Predictions of a model fitted to DFT for possibly hypothetical materials (not calculations)

[ML-r2SCAN] Ca2YPt9 (R-3m): interband ε2 (1.5 eV) = 34.2
[ML-r²SCAN+rVV10] YMg7Ti24Se48 (P4mm, no. 99): interband ε2 (1.5 eV) = 5.47
[ML-r2SCAN] Zr3Be4Ge4 (Pm, no. 6): interband ε2 (1.5 eV) = 20.7
[ML-r2SCAN] Sc6AlGaAg4 (P-3m1): interband ε2 (1.5 eV) = 15.6
[ML-r2SCAN] Y2PdAl4Si3 (P-4m2, no. 115): interband ε2 (1.5 eV) = 32.5
[ML-r2SCAN] Ce2Cu2Pb (P4/mbm): interband ε2 (1.5 eV) = 25.0
[ML-r2SCAN] ScTc4As2 (P4_2/mnm, no. 136): interband ε2 (1.5 eV) = 31.2
[ML-r2SCAN] La2TiN3 (C2/c, no. 15): interband ε2 (1.5 eV) = 5.04